# Properties predicted by machine learning for possibly hypothetical materials (not first-principles results)

ML-r2SCAN+rVV10 predicts that P42/nmc HfO2(100) on Cmce BaSiN2(010), fit 2 (remark: this method failed a lab check) has a work of interfacial separation of 0.9 J/m². ML-r2SCAN+rVV10 predicts that KMgF3(110) (Pm-3m) with a LaSb5O12(10-14) (R-3m) overlayer (remark: this method failed a lab check) has a work of interfacial separation of 0.9 J/m².